Estimates, from a fitted model

# ML-estimated E_g [eV]; ML-estimated atomic volume Ω [Å³]; ML-estimated formation enthalpy per atom [eV/atom]; ML-estimated Debye temperature θ_D [K]; ML-estimated temperature of fusion [kelvins]
Cd₀.₅Hg₀.₅Te: 0.38, 33.8, -0.32, 144, 1100
Ni₀.₉₃Fe₀.₀₇O: 3.69, 9.20, -1.28, 587, 2000
Sr₃K₂C₃O₉F₂: 6.44, 14.81, -2.63, 373, 1400
CuNb₂TeS₁₀: 1.33, 22.8, -0.57, 250, 930
Al₂S₁.₂Te₁.₈ (F4̄3m): 2.70, 28.0, -0.94, 232, 1300
Ag2HfF2(SeO3)2: 3.20, 14.08, -1.68, 241, 870
P0.9Cr0.1Cl3 (P21/m): 2.97, 28.2, -0.85, 156, 290
TbBrO: 5.28, 20.0, -3.27, 239, 1700
Sm₂Ge₂O₇: 5.02, 13.20, -2.91, 439, 1800
S₃P₂O₁₄: 7.63, 12.71, -1.69, 363, 510
AgH2Br3: 4.09, 22.2, -0.48, 134, 350
Rb₃ClO₅: 6.02, 19.12, -1.25, 203, 760
HgCuTbS₃: 1.93, 21.2, -1.13, 216, 1300
RuP₃: 0.75, 15.21, -0.58, 571, 1700
SrMgSO: 4.21, 18.43, -2.56, 383, 1800
Ga₆Cs₄S₁₃: 3.31, 28.4, -1.15, 192, 1100
Bi₆Sr₄S₁₃: 1.09, 25.9, -1.03, 217, 1300
CsZn₃.₈Ca₀.₂P₃ (P4/mmm): 1.31, 21.8, -0.48, 282, 1300
La₁.₉₂Nd₀.₀₈O₂S: 4.43, 19.53, -3.61, 360, 2300
Bi₉Se₀.₀₆S₅.₉₄O₇.₅: 1.29, 19.24, -0.90, 210, 1100
Ti₀.₈₅Te₀.₁₅Se₂: 0.16, 22.0, -1.07, 232, 1300
ZrTe₂Br₁₂: 2.45, 34.7, -0.79, 119, 530
MnSr₂Si₅Se₆O₇: 3.54, 20.3, -2.14, 276, 1200
Ag₂BeGeSe₄: 2.00, 22.6, -0.40, 217, 1100
O₀.₀₁B₀.₉₉: 1.93, 7.57, -0.12, 1404, 2300
Ca₀.₇₅Pb₀.₂₅Ce₂S₄: 1.90, 23.8, -2.30, 289, 1900
EuCu₀.₈Fe₀.₂Mo₂O₈: 2.01, 14.51, -2.20, 336, 1300
Pb₀.₄Ca₀.₂₈₂Mg₀.₀₁₈Sr₀.₃MoO₄: 3.47, 14.23, -2.29, 313, 1400
Na₀.₄K₁.₆Zn₅As₄: 1.07, 22.2, -0.43, 245, 1200
Ga₆Li₃BrO₁₀: 4.69, 12.67, -2.25, 442, 1600
CaAs0.8V0.2H3O5: 4.26, 10.78, -1.81, 419, 890
BaCSBrO: 4.07, 23.4, -1.76, 187, 900